Estimates for ideal, clean interfaces

* P63/mmc MoSe2(0001) on a Pm-3m CsPbCl3(110) substrate: surrogate r²SCAN+rVV10 interfacial work of separation 0.22 J/m^2
* PtSi(011) with a Zn(0001) overlayer: surrogate r²SCAN+rVV10 (remark: this method has passed no lab check, and failed one on pairs that react) interfacial work of separation 1.68 J/m^2
* Fm-3m Mg2Ge(111) on F-43m GaAs(110): surrogate r²SCAN+rVV10 interfacial work of separation 0.67 J/m^2
* P63/mmc MnTe(10-12) on a Fddd RuGa2(010) substrate: surrogate r²SCAN+rVV10 interfacial work of separation 1.47 J/m^2
* P63/mmc Hf(10-10) on a P4/mmm MnIr(112) substrate: surrogate r²SCAN+rVV10 interfacial work of separation 4.61 J/m^2
* P-3c1 Mg4Nb2O9(0001) on Pnma ThSe2(001): surrogate r²SCAN+rVV10 interfacial work of separation 1.2 J/m^2
* Im-3m Fe(110) on a Pnma PbCl2(001) substrate: surrogate r²SCAN+rVV10 (remark: this method failed a lab check: work of separation) interfacial work of separation 1.14 J/m^2
* Pbcn Mo2C(010) on P63/mmc Zn(0001): surrogate r²SCAN+rVV10 interfacial work of separation 2.96 J/m^2
* Pm-3m Ti3AlC(110) on an I-42d SiO2(100) substrate: surrogate r²SCAN+rVV10 (remark: this method failed a lab check: work of separation) interfacial work of separation 3.33 J/m^2
* Im-3m Mo(110) on a Cmce Ta3I7(001) substrate: surrogate r²SCAN+rVV10 (remark: this method failed a lab check: work of separation) interfacial work of separation 0.91 J/m^2
* Fm-3m ZrO2(110) on Fm-3m YN(100): surrogate r²SCAN+rVV10 interfacial work of separation 2.03 J/m^2
* Pm-3n W(110) on an I4/mcm Ba3SiO5(001) substrate: surrogate r²SCAN+rVV10 (remark: this method failed a lab check: work of separation) interfacial work of separation 1.47 J/m^2